CaZnO2 [Pna2_1], Cd substituting for Zn, Δμ at the growth limit of lowest defect ΔHf / ML-r2SCAN with HSE06 band edges (remark: further charges may be stable) / midgap formation energy: 0.4 eV